Learned estimates of DFT results for possibly hypothetical materials.

We ran ML-r2SCAN+rVV10 on MgSi2Se5 (C2221) and found that its distance to the next valence band is 0.097 eV.
When In2TaSbO8 (Cmmm) is calculated with ML-r²SCAN, the distance to the next valence band is 0.399 eV.